ML-r2SCAN predicts that TaSrLi₃O₅ (P1̄) has an electronic permittivity by r2SCAN of 3.44.
ML-r2SCAN+rVV10 gives ZnGaSiAs3 (P2221) a mean lattice thermal conductivity with one isotope of each element at 300 K by the Boltzmann equation in r2SCAN of 20.7 W/(m K).
ML-r2SCAN gives the amorphous SiO₂/HfO₂ interface modified by an oxide layer of 50 at.% Li and 50 at.% V on a cation basis (remark: a learned potential made the glass; this method failed a lab check; the HfO2 is largely crystalline) a threshold shift of -0.723 V.
ML-r2SCAN gives Cu₄CaO₅ (I4/m) a mean lattice thermal conductivity with one isotope of each element at 300 K by the Boltzmann equation in r2SCAN of 9.6 W/(m K).
ML-r2SCAN+rVV10 gives Al₄CO₄(110) grown on Cu₂ZnGeS₄(103) (remark: this method failed a lab check) a work of separation of 0.91 J/m².
ML-r2SCAN gives Ag₃In₃Zn₆Rb₂S₁₄ (P3m1) a bulk modulus of 60 GPa.
ML-r2SCAN predicts that a dilute Cr solute in face-centered cubic aluminum has a heat of solution from its element of -0.38 eV.
ML-r2SCAN predicts that V₂ZrSrO₈ (P1) has a static dielectric constant of 14.3.
ML-r2SCAN+rVV10 with HSE06 band edges predicts that SrSe(100) with a cubic CdSe(110) overlayer has a valence offset (film less substrate) of 0.13 eV.
ML-HSE06 + spin-orbit coupling predicts that the InP/GaP₀.₈₁₂₅As₀.₁₈₇₅ interface, pseudomorphic on InP(110) (remark: this method failed a lab check) has an electron barrier from the first layer into the second of -0.08 eV.
ML-r2SCAN+U predicts that chromium(II) orthosilicate (Fd3̄m) (remark: without LO-TO splitting) has a highest zone-center phonon of 886 cm⁻¹.
ML-r2SCAN+rVV10 gives the Nb(100)–1L-SnS₂ interface a unrelaxed work of separation of 8.64 J/m².